## SrYAgS3 (space group C2/m)
ML-r²SCAN+rVV10 results
hydrostatic bulk modulus: 64 GPa

## NiPdGe2 (space group Pmc21)
ML-DFT (r2SCAN) results
hydrostatic bulk modulus: 142 GPa

## Si9Sb3H18C4 (space group C2)
ML-r²SCAN+rVV10 results
hydrostatic bulk modulus: 14 GPa

## Ba3NbP3O (space group Pnma)
ML-r²SCAN+rVV10 results
hydrostatic bulk modulus: 41 GPa

## Al10Ga8Ag6Au15 (space group Pm)
ML-DFT (r2SCAN) results
hydrostatic bulk modulus: 108 GPa

## Sc5Te4Pd (space group P4/mmm)
ML-DFT (r2SCAN) results
hydrostatic bulk modulus: 70 GPa

## LaDySe3 (space group Pnma)
ML-r²SCAN+rVV10 results
hydrostatic bulk modulus: 72 GPa

## La2CoPtGa4 (space group P1)
ML-DFT (r2SCAN) results
hydrostatic bulk modulus: 79 GPa

## SrLaAu2Zn2 (space group I-4)
ML-DFT (r2SCAN) results
hydrostatic bulk modulus: 57 GPa

## Zr3Zn3In (space group Imm2)
ML-DFT (r2SCAN) results
hydrostatic bulk modulus: 108 GPa

## Rh2MgIrO6 (space group P21/c)
ML-DFT (r2SCAN) results
hydrostatic bulk modulus: 216 GPa

## MnCoIrSi (space group P4/mmm)
ML-DFT (r2SCAN) results
hydrostatic bulk modulus: 242 GPa

## Cr2AuO4 (space group I41/a)
ML-DFT (r2SCAN) results
hydrostatic bulk modulus: 178 GPa

## Zr2YSi2 (space group P4/mbm)
ML-DFT (r2SCAN) results
hydrostatic bulk modulus: 114 GPa

## Pb3Al2F12 (space group P-1)
ML-r²SCAN+U results
hydrostatic bulk modulus: 50 GPa

## MgAu5In4 (space group P1)
ML-DFT (r2SCAN) results
hydrostatic bulk modulus: 76 GPa

## TiMn3Ge2C2 (space group P3m1)
ML-DFT (r2SCAN) results
hydrostatic bulk modulus: 155 GPa

## Ho9Ga3WO21 (space group P-43n)
ML-DFT (r2SCAN) results
hydrostatic bulk modulus: 161 GPa

## Y2MoPd9 (space group P4/mmm)
ML-DFT (r2SCAN) results
hydrostatic bulk modulus: 158 GPa

## Sr3Li5TlGa2O10 (space group P-3)
ML-DFT (r2SCAN) results
hydrostatic bulk modulus: 93 GPa

## Hf8Al8Ga3Sn2Rh2 (space group P3)
ML-DFT (r2SCAN) results
hydrostatic bulk modulus: 128 GPa

## TiSc3(PO4)4 (space group Pm)
ML-r²SCAN+U results
hydrostatic bulk modulus: 56 GPa

## MgAg2Ga4 (space group Imm2)
ML-DFT (r2SCAN) results
hydrostatic bulk modulus: 68 GPa

## As2O3(SeO4)2 (space group P63)
ML-r²SCAN+rVV10 results
hydrostatic bulk modulus: 40 GPa

## Hf5Ni2Sb (space group I4/mcm)
ML-DFT (r2SCAN) results
hydrostatic bulk modulus: 134 GPa

## YAg5Ir (space group P4/mmm)
ML-DFT (r2SCAN) results
hydrostatic bulk modulus: 108 GPa

## RbEuP2O7 (space group P21/c)
ML-DFT (r2SCAN) results
hydrostatic bulk modulus: 42 GPa

## ScPd3Cu2 (space group P-3m1)
ML-DFT (r2SCAN) results
hydrostatic bulk modulus: 154 GPa

## YCa2Au2Zn2 (space group R-3m)
ML-DFT (r2SCAN) results
hydrostatic bulk modulus: 49 GPa

## Y5In5Co2Ag3 (space group Pnma)
ML-DFT (r2SCAN) results
hydrostatic bulk modulus: 73 GPa

## Ce3MnRhO6 (space group R-3c)
ML-DFT (r2SCAN) results
hydrostatic bulk modulus: 138 GPa

## Zr2TiAu4 (space group I4mm)
ML-DFT (r2SCAN) results
hydrostatic bulk modulus: 153 GPa